ML-r²SCAN+rVV10 predicts that the TiSe$_2$–monolayer PdS$_2$ interface has a unrelaxed work of separation of 0.28 J/m². ML-r²SCAN+rVV10 predicts that Pa-3 CuS2(100) on P-3m1 Ba5Nb4O15(0001) (remark: this method failed a lab check) has a work of separation of 0.36 J/m².